Q: What does ML-r2SCAN+rVV10 with HSE06 band edges give for Pr at the Sr position in AlGaSr2Se5 (Cmc21, #36) (remark: further charges may be stable; 4f levels left out)?
A: The donor level (+1/0) above E_v is 2.25 eV.

Task: estimate the ML-r2SCAN result for V2HfCaO8 (I-4m2, #119).
Answer: formation energy per atom -3.10 eV/atom

Q: What does ML-r2SCAN give for ZnSc2C (P63/mmc, #194)?
A: The electrical resistivity at 300 K is 73 μΩ-cm.

Task: estimate the ML-r2SCAN+rVV10 result for the (130) face of PtLa8Sb5 (I-4, #82).
Answer: surface energy γ 0.99 J/m^2

Task: estimate the ML-RPBE result for the (11-20) face of Ni9Cd14Nd7SrAs4 (P63/mmc, #194).
Answer: E_ad of H using RPBE -0.51 eV

Task: estimate the ML-HSE06+SOC result for the interface of Si with ZnSe0.9375Te0.0625 (substrate: Ge(110)) (remark: this method failed a lab check).
Answer: valence band offset (Si relative to ZnSe0.9375Te0.0625) 0.77 eV

Task: estimate the ML-HSE06 on a learned potential's paths result for Ba diffusing interstitially in Al2BaO4 (P21, #4) (ion charge: 2, path: the easiest).
Answer: migration energy barrier 1.19 eV

Task: estimate the ML-r2SCAN+rVV10 with HSE06 band edges result for R3m Ga3PO7(11-20) on R-3c Al2O3(0001).
Answer: valence band offset (Ga3PO7 relative to Al2O3) -0.33 eV

Task: estimate the ML-r2SCANh result for BaAcReO6 (C2/m).
Answer: formation energy per atom -2.72 eV/atom

Task: estimate the ML-r2SCAN result for W3La/a-Al2O3, interfacial oxygen 4.5 nm⁻² (remark: a learned potential made the glass).
Answer: work of adhesion W_ad for rigid separation 2.36 J/m^2

Q: What does ML-r2SCAN give for K3Nb6O16 (C2/m)?
A: The formation energy per atom is -2.83 eV/atom.

Q: What does ML-r2SCAN give for crystalline NbZrC2/a-HfSiO4, interfacial oxygen 7 nm⁻² (remark: a learned potential made the glass; this method failed a lab check)?
A: The Φ_m,eff is 4.12 eV.

Q: What does ML-r2SCAN give for Al5Mg3BiTe9 (P1, #1)?
A: The G-modulus is 16.7 GPa.

Task: estimate the ML-r2SCAN with HSE06 band edges result for Cl at the Se position in RhBiSe (P213, #198) (remark: further charges may be stable).
Answer: donor level (+1/0) above E_v 0.68 eV

Q: What does ML-r2SCAN+rVV10 give for a-As–Te–S (21 at.% As, 69 at.% Te and 10 at.% S) (remark: a learned potential made the glass)?
A: The material density is 5.30 g/cc.

Q: What does ML-r2SCAN give for the (01-12) face of Fe2Tl4O9 (P-3c1, #165)?
A: The ionization potential (IP) is 5.87 eV.